Surrogate-model predictions

formula	functional	remark	interfacial work of separation [J/m2]
orthorhombic HfSi (210) covered by cubic Mo (110)	ML-estimated r²SCAN+rVV10	-	4
P-3m1 CaO2H2(0001) on I4/mcm SrS2(001)	ML-estimated r²SCAN+rVV10	-	0.2
Cu (111) in contact with MnP-structured PtSi (210)	ML-estimated r²SCAN+rVV10	this method has passed no lab check, and failed one on pairs that react	2.7
tetragonal MoO<sub>2</sub> (100) covered by orthorhombic TaB (010)	ML-estimated r²SCAN+rVV10	-	3.5
I41/a BaAu2O4(112) on F-43m GaP(110)	ML-estimated r²SCAN+rVV10	-	2.5
rhombohedral MgAl<sub>2</sub>Se<sub>4</sub> (0001) covered by monoclinic BiO<sub>2</sub> (111)	ML-estimated r²SCAN+rVV10	-	0.6
P-3m1 Sm2O2Se(01-11) on P-3m1 BaMg2Bi2(10-11)	ML-estimated r²SCAN+rVV10	-	0.6
Pb (001) in contact with fluorite-structured SrF<sub>2</sub> (110)	ML-estimated r²SCAN+rVV10	this method failed a lab check: a work of adhesion's change between two substrates	0.3
Pt(001) on VSi2(11−21) (C40 structure)	ML-estimated r²SCAN+rVV10	this method has passed no lab check, and failed one on pairs that react	4.8
Fm-3m Ag(111) on Pbca HfO2(011)	ML-estimated r²SCAN+rVV10	this method failed a lab check: work of separation	0.9
monoclinic Pt<sub>3</sub>Si (10-1) covered by tetragonal CoPt (001)	ML-estimated r²SCAN+rVV10	-	3.7
P63/mmc V2GaC(0001) on Pm-3m ScAl3(100)	ML-estimated r²SCAN+rVV10	-	4.2
I-42m V3S(110) on P63/mmc AuSn(10-11)	ML-estimated r²SCAN+rVV10	-	2.1
cubic Ca<sub>3</sub>PN (110) covered by cubic Cu (110)	ML-estimated r²SCAN+rVV10	this method failed a lab check: work of separation	1.8
tetragonal Ta<sub>2</sub>Ni (110) covered by tetragonal IrO<sub>2</sub> (100)	ML-estimated r²SCAN+rVV10	-	6.3
cubic GaP (111)A covered by cubic Si (111)	ML-estimated r²SCAN+rVV10	-	2
F-43m ZnTe(110) on Fm-3m Mg2Ge(110)	ML-estimated r²SCAN+rVV10	-	1.3
Imm2 Cu2SnTe3(101) on P-3m1 Nd2O3(0001)	ML-estimated r²SCAN+rVV10	this method failed a lab check: work of separation	0.6
I41/amd Mo2N(100) on R-3c Fe2O3(01-12)	ML-estimated r²SCAN+rVV10	this method failed a lab check: work of separation	1.8
tetragonal LaOCl (001) covered by cubic CuS<sub>2</sub> (100)	ML-estimated r²SCAN+rVV10	this method failed a lab check: work of separation	0.5
hexagonal Sc<sub>5</sub>Si<sub>3</sub> (10-10) covered by TiSi<sub>2</sub> (111) [Fddd]	ML-estimated r²SCAN+rVV10	-	3.1
hexagonal Os (10-10) covered by cubic YH<sub>2</sub> (110)	ML-estimated r²SCAN+rVV10	-	2.7
P4/nmm ZrSiSe(001) on Cmcm Nb2B3(010)	ML-estimated r²SCAN+rVV10	-	2
cubic FeSi (110) covered by tetragonal ZnSnSb<sub>2</sub> (110)	ML-estimated r²SCAN+rVV10	-	2
C2/m Nb6C5(110) on P21/m TaSe3(10-1)	ML-estimated r²SCAN+rVV10	-	1.8
tetragonal Na<sub>2</sub>HgO<sub>2</sub> (110) covered by cubic Li<sub>2</sub>O (111)	ML-estimated r²SCAN+rVV10	-	0.5
Mg (0001) in contact with rock salt-structured ZrC (110)	ML-estimated r²SCAN+rVV10	this method has passed no lab check, and failed one on pairs that react	2.7
I4/mmm La2BiO2(103) on Fm-3m Be2C(111)	ML-estimated r²SCAN+rVV10	this method failed a lab check: work of separation	0.9
I4/mmm In(101) on F-43m InP(110)	ML-estimated r²SCAN+rVV10	this method failed a lab check: work of separation	0.8
tetragonal BaTiO<sub>3</sub> (100) covered by tetragonal RbN<sub>3</sub> (001)	ML-estimated r²SCAN+rVV10	-	0.6
cubic Sr<sub>3</sub>SnO (100) covered by cubic TbHg (100)	ML-estimated r²SCAN+rVV10	-	1.9
orthorhombic TaB (010) covered by rhombohedral Sb (01-15)	ML-estimated r²SCAN+rVV10	-	3.2